compound  space group  system  functional  result
orthorhombic Sr<sub>6</sub>V<sub>4</sub>Ge<sub>5</sub>O<sub>20</sub>  Pbam  (111) facet  ML-DFT (r2SCAN)  ionization energy 3.00 eV
orthorhombic Tb<sub>2</sub>MgS<sub>4</sub>  Pca2<sub>1</sub>  -  ML-r2SCAN+rVV10  modulus of elasticity in shear 41.5 GPa